Values estimated by a neural network for materials that may not exist (not calculations):

compound  symmetry  functional  result
P63/mmc Ru(10-10) on Pnma SrNbO3(010), fit 3  -  ML-r2SCAN+rVV10  work function difference (film minus the substrate) 2.70 eV
Pd7Co3  C2/m, no. 12  ML-r²SCAN  E_coh 4.30 eV per atom